Estimates, from a fitted model

compound | ML-estimated lattice parameter [ångströms]
AlAu₂Se (space group Fm3̄m, no. 225): 6.65
Sn₃P₇ (space group Im3̄m, no. 229): 8.26
P₂Pt₃S₈ (space group P3̄m1, no. 164): 7.01
Eu₂Au₁₇ (space group P6₃/mmc, no. 194): 8.78
Mo6Co16Si7 (space group Fm-3m): 7.47
TaNiSb (space group F4̄3m, no. 216): 5.991
YbSnPd (space group P63mc): 6.54
Sr2CuTe0.06W0.94O6 (space group I4/m): 5.390
CeHf2Fe2B (space group P4/mmm): 5.547
CsMg₄P₃ (space group P4/mmm, no. 123): 4.309
Rb2H6PtO6 (space group P-3): 7.75
La₀.₈Lu₀.₂F₃ (space group P4̄3m, no. 215): 6.58
Ag₄Sb₃Br₁₃O₃₆ (space group R3c, no. 161): 10.80
Lu₆CsCl₆ (space group Pa3̄, no. 205): 7.59
Pd2.7195Ni0.2365Au0.092Sn0.952 (space group Pm-3m): 4.072
Ce₀.₈₅Eu₀.₁₅O₁.₈₈₅ (space group Fm3̄m, no. 225): 6.155
CsLiZnTe₂ (space group I4/mmm, no. 139): 4.702
Na2FeSC6N6 (space group Fm-3m): 10.28
InBr8I (space group P41): 11.01
PdCl₃N₃ (space group P4₂/mnm, no. 136): 9.35
K₁.₅₃Sr₀.₀₁₄Al₀.₉₈Si₀.₄₇ (space group P4/nmm, no. 129): 7.26
Bi₀.₉₆Sr₀.₀₄FeO₃ (space group R3c, no. 161): 5.555
Sr₃BN₃ (space group P4/mmm, no. 123): 3.839
Cs₂.₈Rb₀.₂Y₂I₉ (space group P6₃/mmc, no. 194): 9.36